These calculated values have been blurred a little, so none is exact

approximate HSE06 predicts that a defect pair of indium on the tin site and indium on the tin site in cassiterite (SnO2) has a binding energy of the complex (> 0 is attractive) for In(Sn) (q = 0) + In(Sn) (q = +1) → (In(Sn)–In(Sn)) (q = +1) of 0.37 eV. approximate HSE06 gives a defect pair of nitrogen on the carbon site and phosphorus on the silicon site in 4H-SiC a binding energy of the complex (> 0 is attractive) for E_F at the CBM of 1.24 eV.